Surrogate-model predictions

Sc2O3 (Ia-3), S migration by the interstitial mechanism, bixbyite, charge -2
functional: surrogate r2SCAN
migration barrier: 1.79 eV

tetragonal ZrO2, interstitial Mn diffusion, triply positive
functional: estimated r2SCAN
migration barrier: 1.72 eV

Al2O3 (R-3c), Ba migration by the vacancy mechanism, corundum, on Al's site, paired with a vacancy of Al, charge -4
functional: ML-predicted r2SCAN
migration barrier: 2.77 eV

zinc-blende InP, diffusion of the Cd_In-v_In complex, net charge -4
functional: surrogate r2SCAN
migration barrier: 1.79 eV

MgO (Fm-3m), Au migration by the interstitial mechanism, rock-salt, charge +3
functional: ML-estimated HSE06
migration barrier: 1.57 eV

Cu2O (Pn-3m), Pt migration by the interstitial mechanism, cuprite, charge +1
functional: surrogate r2SCAN
migration barrier: 0.74 eV

zinc-blende GaP, diffusion of the Te_P-v_P complex, doubly positive
functional: ML-r2SCAN
migration barrier: 2.88 eV

hexagonal BN, interstitial Lu diffusion, singly positive
functional: estimated r2SCAN
migration barrier: 0.34 eV

bixbyite In2O3, interstitial Br diffusion, triply positive
functional: estimated r2SCAN
migration barrier: 1.49 eV

bcc Ta, diffusion of the B_Ta-v_Ta complex
functional: surrogate r2SCAN
migration barrier: 1.23 eV

Rh (Fm-3m), Ge migration by the vacancy mechanism, fcc, on Rh's site, paired with a vacancy of Rh
functional: ML-predicted r2SCAN
migration barrier: 1.51 eV

zinc-blende ZnS, interstitial Pd diffusion, singly positive
functional: surrogate r2SCAN
migration barrier: 0.38 eV